Approximate values from a learned model for materials that may not exist

MgSiSbP (I212121) by ML-r2SCAN -> second-order elastic constant C33 80 GPa